Neural-network predictions for materials that may not exist:

crystal; space group; theory; mean phonon frequency [cm-1]
Ho2Ti4O11; C2/c; ML-r2SCAN; 377
Sr3AlSe4Br; Pnma; ML-r²SCAN+rVV10; 140
SrGdCoO4; I4mm; ML-r²SCAN+U; 326
Zn3Cr4Cu6Sn; Cmmm; ML-r2SCAN; 159
Ru(NH3)2C2O4; C2/c; ML-r²SCAN+U+rVV10; 1034
CoHPO3·H2O; Pca2_1; ML-r²SCAN+U; 824
CsCo(TeO3)2; C2; ML-r²SCAN+U; 308
BaCu5Si4Au; Fmmm; ML-r2SCAN; 180
monoclinic 6H-perovskite Ba3CaIr2O9; -; ML-r2SCAN; 291
MgHfCl6; P-31c; ML-r²SCAN+rVV10; 184
Ta2O5; C2/m; ML-r2SCAN; 372
CaNiNb2O7; Cmcm; ML-r²SCAN+U; 357
ORh3B; Pm-3m; ML-r2SCAN; 301
CoF2; Pa-3; ML-r2SCAN; 272
HgTi2O5; Cmc2_1; ML-r2SCAN; 346
Li2O3; Cmmm; ML-r2SCAN; 384